Machine-learning estimates for real and hypothetical materials:

ML-r²SCAN gives melt-quenched amorphous Si0.62La0.38O1.81 (remark: a learned potential made the glass) a formation energy per atom of -3.25 eV atom⁻¹.

ML-r2SCAN+D3 predicts that amorphous Ge48S36Te16 (remark: a learned potential made the glass) has a formation energy per atom of -0.10 eV atom⁻¹.

ML-r2SCAN+D3 gives melt-quenched amorphous Se0.86Sb0.14 (remark: a learned potential made the glass) a formation energy per atom of 0.03 eV atom⁻¹.

ML-r2SCAN+D3 gives amorphous Sb22Se54Te24 (remark: a learned potential made the glass) a formation energy per atom of -0.04 eV atom⁻¹.

ML-r2SCAN+D3 gives amorphous Ge18Si11Ga15S47Se9 (remark: a learned potential made the glass) a formation energy per atom of -0.45 eV atom⁻¹.

ML-r²SCAN gives amorphous Sb63La37 oxynitride with 30% N (remark: a learned potential made the glass) a formation energy per atom of -1.88 eV atom⁻¹.

ML-r²SCAN predicts that amorphous Si63Y22Ta15 oxide (remark: a learned potential made the glass) has a formation energy per atom of -3.10 eV atom⁻¹.

ML-r²SCAN predicts that amorphous Sr44Si35Ta21 oxynitride with 23% N (remark: a learned potential made the glass) has a formation energy per atom of -2.67 eV atom⁻¹.

ML-r2SCAN+D3 gives melt-quenched amorphous Se0.43Ga0.39S0.1As0.08 (remark: a learned potential made the glass) a formation energy per atom of -0.56 eV atom⁻¹.

ML-r²SCAN predicts that melt-quenched amorphous Si0.4La0.34Ta0.26O1.96 (remark: a learned potential made the glass) has a formation energy per atom of -3.24 eV atom⁻¹.

ML-r²SCAN predicts that melt-quenched amorphous 47La₂O₃–48.5SiO₂–4.5Al₂O₃ (mol%) (remark: a learned potential made the glass) has a formation energy per atom of -3.47 eV atom⁻¹.

ML-r2SCAN+D3 predicts that melt-quenched amorphous Te0.46S0.35Ga0.15As0.04 (remark: a learned potential made the glass) has a formation energy per atom of -0.19 eV atom⁻¹.